Machine-learning estimates, not calculations

ML-estimated DFT-HSE06 run on tetragonal SrTiO3, S_O-Cr_i associate finished: binding energy (positive if they attract) (S_O(+6) + Cr_i(+2) → S_O–Cr_i(+8)) = -0.28 eV
surrogate DFT-HSE06 run on 4H-SiC (P6_3mc, #186), Mg_Si-Na_i associate finished: binding energy (positive if they attract) (Fermi level at the conduction band's bottom) = 1.38 eV